Throughout this document, values are a machine-learned model's estimates of what the named functional would produce, not calculations or measurements. Some random noise has been added.

With estimated r²SCAN, the work of separation (relaxed separated slabs minus the joined interface, per unit area, with the impurity on its preferred side) for an overlayer of Ag(001) on Sr-terminated orthorhombic perovskite-structured SrHfO3(010) with 7.5e14 C atoms per square centimetre at the buried interface (remark: not checked against measurements) is 0.6 J m⁻².
Modelling a cluster of one Sb and three S substituted next to a vacancy in α-Ge with estimated HSE, one finds that the total binding energy (energy released on assembling the neutral cluster from isolated neutral defects) is 8.06 eV.
For a system consisting of the Fe_Si–Clᵢ center in 4H-carborundum (P6₃mc), the estimated HSE binding energy (neutral defects, isolated defects minus complex) is 2.6 eV.
System: Rh(001) bonded to B-terminated aluminium diboride-structured NbB2(0001) with an amount of F equivalent to 0.38 ML in between (remark: not checked against measurements); functional: estimated r²SCAN; separation energy per unit area (after relaxation, impurity kept on the side that minimizes the energy): 1.4 J m⁻².
Note on the oxygen-sodium pair (O(i)–Na(i)) in α-Ge: pairing energy (positive means attraction) for neutral pair from neutral constituents with estimated HSE is 0.3 eV.
For the Ru(0001)-on-delafossite-structured PdCoO2(01-12) interface carrying 7.3e14 B atoms per square centimetre (remark: this method has passed no lab check, and failed one on pairs that react), estimated r2SCAN+rVV10 gives the relaxed separation energy per unit area as 2.73 J m⁻².
